Neither calculated nor measured, every value below is a machine-learned model's estimate of what the named method would find. Some random noise has been added.

The short answer is that the surrogate r2SCAN solute segregation energy (energy with the dopant at its preferred interface site less that with it in the semiconductor) for Au at an interstitial site at the plane of contact between ZrVSi and SiGe(001) (remark: an idealized interface) is -1.5 eV.
Entry for Ge at a site normally held by Si at the buried interface of amorphous Tb2O3-covered Si(001) (remark: an idealized interface; a learned potential made the glass): surrogate r2SCAN minimum segregation energy (interface minus semiconductor interior, at the most favourable site) = about -0.1 eV.
The surrogate r2SCAN value of the segregation energy (best interface site versus semiconductor bulk, negative values favour pile-up) for an interface between ScSi and SiGe(001) containing interstitial Mo (remark: an idealized interface) is -2.6 eV.
The dopant segregation energy (best interface site relative to the semiconductor interior, negative if the interface is preferred) obtained with surrogate r2SCAN for one Zn atom in place of a host Ge atom at the interface of Ge(110) with an overlayer of HfN (remark: an idealized interface) is about 0.21 eV.
In surrogate r2SCAN, the bulk-to-interface segregation energy associated with interstitial Zn at the interface between HfW2 and Si(110) (remark: an idealized interface) is -1.6 eV.
For Sn occupying one Ge site where Fe meets Ge(110) (remark: an idealized interface), the segregation energy (energy change on moving the dopant from inside the semiconductor to its most stable interface site) at the surrogate r2SCAN level of theory is -0.52 eV.
We report the surrogate r2SCAN segregation energy (dopant energy at the best interface site minus that inside the semiconductor) for a substitutional As atom at the interface between Gd3Si5 (AlB2 type with ordered vacancies) and Si(110) (remark: an idealized interface) as -0.8 eV.
The value we adopt for the surrogate r2SCAN interface segregation energy of an extra Cu atom between lattice sites located at the Si(001)/Mg boundary (remark: an idealized interface) is about -1.4 eV.
Q: What is the surrogate r2SCAN interfacial segregation energy (energy at the preferred interface site, taking the semiconductor interior as zero) for Ga on the Si sublattice placed at the Zr5Ge3-on-Si(111) interface (remark: an idealized interface)? A: -0.60 eV.
For a system consisting of an interstitial Mo atom at an interface site in the Ni2Ga3 (relaxed from COD 7221118)/Si(110) stack (remark: an idealized interface), the surrogate r2SCAN energy of segregation (dopant at the optimal interface site minus dopant in the semiconductor) is -2.0 eV.
The table lists the surrogate r2SCAN solute segregation energy (energy with the dopant at its preferred interface site less that with it in the semiconductor) for one Ta atom in an interstitial position at the boundary between Si(001) and a film of amorphous Hf0.5Zr0.5O1.45N0.36 (remark: an idealized interface; a learned potential made the glass) as -1.88 eV.
With the surrogate r2SCAN functional, the interfacial segregation energy for an interstitial B atom at the boundary between Ge(111) and a film of Y (remark: an idealized interface) works out to about -2.9 eV.
With exchange and correlation described by surrogate r2SCAN, the interfacial dopant segregation energy for Ga on the Ge sublattice at the boundary between Ge(111) and a film of TiGe2 (remark: an idealized interface) is -0.7 eV.
Entry for a single Ti interstitial at the interface of Ge(111) with an overlayer of Ca5Si3 (relaxed from COD 1525743) (remark: an idealized interface): surrogate r2SCAN segregation energy (best interface site versus semiconductor bulk, negative values favour pile-up) = -1.7 eV.
In the surrogate r2SCAN description of a substitutional N atom located at the Si(001)/NbB (relaxed from COD 1511254) boundary (remark: an idealized interface), the interfacial segregation energy (energy at the preferred interface site, taking the semiconductor interior as zero) is -2.5 eV.
The surrogate r2SCAN functional places the segregation energy (best interface site versus semiconductor bulk, negative values favour pile-up) for Al on a host lattice site at the boundary between Ge(111) and a film of La (remark: an idealized interface) at -1.3 eV.
Estimated segregation energy per dopant atom for one Al atom in place of a host Ge atom at the plane of contact between Sb and Ge(001) (remark: an idealized interface) (surrogate r2SCAN): -0.99 eV.
